Estimates for ideal, clean interfaces

[estimated r2SCAN+rVV10] cubic TiIr3(110) on top of CrB-type NiB(010): work of separation per unit area = 4.05 J/m^2
[estimated r2SCAN+rVV10] fcc Au(100) on top of rhombohedral LiCoO2(0001) (remark: this method failed a lab check: work of separation): work of separation per unit area = 0.97 J/m^2
[estimated r2SCAN+rVV10] P63/mmc Ti2GaN(0001) on Pm-3n Nb3Pt(110): work of separation per unit area = 5.06 J/m^2
[estimated r2SCAN+rVV10] B2 PrMg(100) on top of cubic RuGe(100) (remark: this method failed a lab check: work of separation): work of separation per unit area = 3.25 J/m^2
[estimated r2SCAN+rVV10] R-3m B(01-12) on I4/mmm Ba4As2O(001): work of separation per unit area = 1.89 J/m^2
[estimated r2SCAN+rVV10] Fd-3m YNi2(110) on P21/m TaSe3(10-2): work of separation per unit area = 2.22 J/m^2
[estimated r2SCAN+rVV10] PbFCl-type NdSF(001) on top of cubic PbTe(100): work of separation per unit area = 0.43 J/m^2
[estimated r2SCAN+rVV10] 4H-CdBr2(0001) [4H polytype] on top of cubic BaSe(100): work of separation per unit area = 0.26 J/m^2
[estimated r2SCAN+rVV10] X1-La2SiO5(100) on top of CaFe2O4-type SrIn2O4(001): work of separation per unit area = 1.18 J/m^2
[estimated r2SCAN+rVV10] α-MoB(001) on top of trigonal Te(10-10) (remark: this method failed a lab check: work of separation): work of separation per unit area = 1.56 J/m^2
[estimated r2SCAN+rVV10] tetragonal Nb3B2(100) on top of orthorhombic Te2SO7(010) (remark: this method failed a lab check: work of separation): work of separation per unit area = 1.53 J/m^2
[estimated r2SCAN+rVV10] tetragonal Cr5B3(001) on top of rhombohedral NdAlO3(01-12) (remark: this method failed a lab check: work of separation): work of separation per unit area = 2.48 J/m^2
[estimated r2SCAN+rVV10] tetragonal Zr9S2(001) on top of trigonal Ti3O(10-10): work of separation per unit area = 3.67 J/m^2
[estimated r2SCAN+rVV10] Cu3Au(111) on VN(110) (rock salt structure) (remark: this method has passed no lab check, and failed one on pairs that react): interface separation energy = 2.7 J/m^2
[estimated r2SCAN+rVV10] IrSi(011) (MnP type)–Re(0001) interface (remark: this method has passed no lab check, and failed one on pairs that react): interface separation energy = 3.95 J/m^2
[estimated r2SCAN+rVV10] cubic LaCd(110) on top of tetragonal Zr3Te(110): work of separation per unit area = 2.47 J/m^2